Estimates, from a fitted model

For each compound: ML-estimated lattice constant c [Å]; ML-estimated bulk modulus [GPa]; ML-estimated ΔH_f [eV per atom]; ML-estimated highest zone-center phonon frequency [meV]; ML-estimated melting point [kelvins]
tetragonal Al2IrAs (I-42d) | 7.9, 150, -0.65, 50, 1670
tetragonal BaGa2Pt2 (P42/mnm) | 8.8, 90, -0.8, 27, 1421
trigonal CuIr2Te3.89S0.11 (P-3m1) | 10.4, 75, -0.27, 30, 1221
BaLa2NiS5 (I4/mcm) | 13.0, 60, -2.0, 47, 1796
hexagonal ZrCoGe (P-62m) | 4.05, 160, -0.76, 36, 1848
rhombohedral Ag4Bi1.68Fe1.32I13O36 (R3c) | 13.7, 38, -0.54, 100, 757
rhombohedral Ge3Na4O12Ti2 (R-3c) | 10.2, 80, -2.4, 110, 1369
hexagonal Mn3Nb2Sn (P63/mmc) | 7.0, 140, -0.21, 37, 1683
tetragonal BaAg2Si2 (I4/mmm) | 10.4, 68, -0.30, 43, 1383
tetragonal Ce26In9Fe8 (P4/mbm) | 5.7, 43, -0.35, 24, 976
hexagonal Hf0.65Nb0.35B2 (P6/mmm) | 3.83, 260, -1.0, 100, 3562
rhombohedral Co2Sn3Se3 (R3) | 9.9, 90, -0.37, 34, 1142
tetragonal YMn4Al7.92In0.08 (I4/mmm) | 5.7, 100, -0.33, 48, 1539
GdAl3Y4O12 (R32) | 12.1, 170, -3.8, 98, 2187
hexagonal Ag3Nb2I9 (P63/m) | 10.5, 16, -0.47, 27, 760
hexagonal W0.89Mo0.11C (P-6m2) | 4.41, 400, -0.23, 87, 3215
tetragonal ScRu2Ge2 (I4/mmm) | 8.6, 160, -0.64, 41, 1851
hexagonal Al(GaAu)2 (P63/mmc) | 10.6, 100, -0.29, 32, 804
TbI3Pd (I4mm) | 12.5, 20, -1.3, 24, 987
trigonal EuAl2H2 (P-3m1) | 6.2, 43, -0.41, 130, 1108
rhombohedral Ba3CoRhO6 (R-3c) | 11.5, 110, -2.2, 77, 1573
hexagonal LiCo6Si6 (P6/mmm) | 6.4, 180, -0.47, 60, 1537
hexagonal LuAuO3 (P63/mcm) | 9.3, 150, -2.0, 83, 1758
hexagonal Eu3Co8Sn4 (P63mc) | 7.7, 90, -0.29, 31, 1328